# Values estimated by a neural network for real and hypothetical materials

GaGeBO5 [P-4m2] by ML-r²SCAN+U+rVV10 -> estimated energy gap 3.65 eV
Pm-3m NbIr3(100) on P4/nmm BaHfN2(001) by ML-r²SCAN+rVV10 with HSE06 band edges (remark: this method failed a lab check) -> Schottky barrier to the conduction band 0.10 eV
LiZn2ScS4 [Pmn21] by ML-r²SCAN+rVV10 -> effective mass of electrons 2.02 m_e
Cs6OF4 [R-3c, rhombohedral], at 300 K by ML-r²SCAN+rVV10 -> isotopically pure κ_ph 0.72 W/m·K
CaB2N2H10 (2L) by ML-r²SCAN+rVV10 (remark: this method failed a lab check) -> work of separation W_sep 0.277 J m⁻²
In0.5Ga0.5As0.0625Sb0.9375/Al0.0625Ga0.9375Sb on GaSb(001) by ML-HSE06 + spin-orbit coupling (remark: this method failed a lab check) -> band offset CBM(second layer) − CBM(first layer) 0.20 eV
(In2O3)0.22(ZnO)0.439(SnO2)0.317(HfO2)0.024 glass by ML-r²SCAN (remark: a learned potential made the glass) -> ε(0) 15.4
Cs2Sn2Ge2O7 [P-3m1, trigonal] by ML-DD-r²SCANH -> estimated energy gap 5.05 eV
YScO2Se [R-3, rhombohedral] by ML-r²SCAN -> ΔH_f -3.33 eV per atom
SrGeO3/LaAlxGa1−xO3 (x = 0.25) on CaZrO3(001) by an ML model of a dielectric-dependent hybrid + spin-orbit coupling (remark: this method failed a lab check) -> band offset CBM(second layer) − CBM(first layer) 3.28 eV
Ce2U2BiS8 [C2/m, monoclinic] by ML-HSE06 -> estimated energy gap 0.44 eV
Rb2Ni2(SO4)3 [P63/mmc], (10-10) surface, from the bulk band edges by ML-r²SCAN+U -> IP 6.68 eV
WMo3S8 [P-6m2] by ML-r²SCAN+rVV10 -> ΔH_f -0.98 eV per atom
Mn2TeCl2 [P63/mmc, hexagonal] by ML-HSE06 -> estimated energy gap 2.06 eV
Al0.9375Ga0.0625As0.875P0.125/InxGa1−xAs (x = 0.375) on InP(001) by ML-HSE06 + spin-orbit coupling (remark: this method failed a lab check) -> band offset VBM(first layer) − VBM(second layer) -0.42 eV
VBiSiO5 [C2/c, monoclinic] by ML-r²SCAN+U -> estimated energy gap 1.25 eV
W-terminated WC(0001)/Ca(111) interface by ML-r²SCAN+rVV10 (remark: this method failed a lab check) -> W_sep 2.19 J m⁻²
BaSr2AlP3 [Cmce] by ML-r²SCAN+rVV10 (remark: without LO-TO splitting) -> ω_max(Γ) 427 1/cm
Ag2HgZnBr4 [I-42m] by ML-r²SCAN (remark: without LO-TO splitting) -> ω_max(Γ) 207 1/cm
Ru solute in hcp Co at 850 K by ML-r²SCAN -> Gibbs energy of GB segregation -0.20 eV
NaSrSnTaO6 [P42/mmc] by ML-HSE06 -> ΔH_f -2.52 eV per atom
I41/amd YPO4(100) covered by R3m GeTe(11-20) by ML-r²SCAN+rVV10 (remark: this method failed a lab check) -> W_sep 0.47 J m⁻²
Ca2Pt2Bi [Immm], (001) surface by ML-r²SCAN -> *CH3 adsorption energy ΔE from r2SCAN 0.52 eV
Na2MoO4 [Pnma, orthorhombic] by ML-r²SCAN (remark: without LO-TO splitting) -> ω_max(Γ) 946 1/cm